Surrogate-model predictions

bixbyite In2O3, extra, interstitial O atom beside Be at an In site
functional: ML-predicted HSE06
remark: shallow levels aren't counted
+2/+1 charge-state transition energy above the VBM: 0.49 eV

alpha-Al2O3 (R-3c), nearest-neighbor pair of substitutional Y on the Al sublattice and Sr at an Al site
functional: estimated HSE06
binding energy associated with Sr_Al(-1) + Y_Al(0) → Sr_Al–Y_Al(-1): 0.14 eV

cubic Y2O3, Y atom at an interstitial site beside substitutional P on the O sublattice
functional: estimated HSE06
binding energy of the complex formed via P_O(-1) + Y_i(+3) → P_O–Y_i(+2): 1.71 eV

HfSiO4, diffusing Fe interstitials with charge +2, zircon-type
functional: estimated r2SCAN
kinetic barrier to long-range diffusion: 0.51 eV

zinc-blende InP, As_In-As_In pair
functional: ML-HSE06
binding energy with pair and constituents neutral: 0.36 eV

c-BAs, Cl on the As site next to Na in place of one B atom
functional: estimated HSE06
binding energy at E_F = the valence band's top: 1.85 eV

diamond, nearest-neighbor pair of a Be atom at an interstitial site and Cl at a C site
functional: ML-predicted HSE06
remark: shallow levels aren't counted
(-1/-2) level measured from the valence band maximum: 5.25 eV

α-quartz SiO2 (P3221), aluminum in place of one silicon atom paired with an extra, interstitial carbon atom
functional: surrogate HSE06
remark: shallow levels aren't counted
transition level above valence band (+1/0): 3.49 eV

monoclinic ZrO2 (P21/c), complex of Ba at a Zr site and Ca substituting for Zr
functional: ML-predicted HSE06
stabilization energy of the pair in Ba_Zr(0) + Ca_Zr(-2) → Ba_Zr–Ca_Zr(-2): 0.92 eV

β-Ga2O3 (C2/m), As on Ga's site next to K on Ga's site
functional: estimated HSE06
binding energy (attraction positive) for As_Ga(+2) + K_Ga(-2) → As_Ga–K_Ga(0): 1.92 eV

tetragonal GeO2, Cu on Ge's site next to interstitial K
functional: ML-HSE06
remark: shallow levels aren't counted
energy of the +1/0 transition below the conduction band bottom: 3.32 eV

Hf0.5Zr0.5O2 in hafnia's polar orthorhombic form, with Hf and Zr in alternate (001) planes, Be substituting for Zr immediately neighbouring a single Zr vacancy
functional: ML-estimated HSE06
pair binding energy at total charge -2: 1.2 eV

Y3Al5O12 (Ia-3d), Br migration by the vacancy mechanism, garnet, on O's site, paired with a vacancy of O, charge +3
functional: ML-predicted r2SCAN
migration barrier: 1.96 eV

ZrSiO4, Te on the O site paired with a O vacancy, q = +2, zircon-type
functional: surrogate r2SCAN
migration barrier: 3.05 eV

BeO (P63mc), S migration by the interstitial mechanism, wurtzite, charge 0
functional: ML-estimated HSE06
migration barrier: 1.03 eV

zinc-blende GaAs (F-43m), one Cd atom in place of a host Ga atom paired with P occupying one Ga site at nearest-neighbour distance
functional: ML-HSE06
binding energy (positive if they attract) (Fermi level at mid-gap): 0.68 eV